Values estimated by a neural network for possibly hypothetical materials.

ML-r²SCAN+rVV10 with HSE06 band edges gives Ni(001) on SiC(11−20) (4H structure) an electron barrier height of 1.63 eV.
ML-r²SCAN+rVV10 with HSE06 band edges gives a Rh(001) coating on CdF2(111) an electron barrier height of 0.76 eV.